{"compound": "P6₃/mmc ruthenium(0001) on a Fm-3m cadmium fluoride (110) substrate", "method": "ML-r2SCAN+rVV10 with HSE06 band edges", "remark": "this method failed a lab check", "electron barrier [eV]": 0.6}
{"compound": "Al₆Ga₂Fe(107)", "space_group": "I4/mmm", "method": "ML-r2SCAN", "work function [eV]": 4.3}
{"compound": "(Sr₀.₈₅Mg₀.₁₅)O glass", "method": "ML-r2SCAN with HSE06's shift", "remark": "a learned potential made the glass; this method failed a lab check", "predicted Tauc gap [eV]": 3.7}
{"compound": "InAlAs (In fraction 0.1875)/In₀.₅₆₂₅Al₀.₁₈₇₅Ga₀.₂₅As heterojunction on InAs₀.₈₁₂₅P₀.₁₈₇₅(110)", "method": "ML-HSE06 with spin–orbit coupling", "remark": "this method failed a lab check", "electron barrier from the first layer into the second [eV]": -0.6}
{"compound": "PdZnGa₂O₆", "space_group": "P2₁/c", "method": "ML-HSE06 with spin-orbit coupling where it matters, over all directions", "mean electron effective mass [electron masses]": 1.7}
{"compound": "Ti₃Sc₂YN₆", "space_group": "P4/nmm", "method": "ML-r2SCAN", "bulk modulus [GPa]": 234}
{"compound": "Rh(111) on Y-ended YB2(11−21) (aluminium diboride structure)", "method": "ML-r2SCAN+rVV10", "remark": "this method failed a lab check", "work of separation [J/m²]": 3.7}
{"compound": "Fm-3m Co₂MnSi(111) on a P3₁21 gallium phosphate (0001) substrate", "method": "ML-r2SCAN+rVV10 with HSE06 band edges", "remark": "this method failed a lab check", "electron barrier [eV]": 2.2}